ML estimates (not simulated directly):

[ML-r2SCAN] Al3Gd2NaSi2O12 in I41/acd: hole effective mass = 6 m_e
[ML-r2SCAN+D4] FeIn2Se3S in P21/c: G = 17 GPa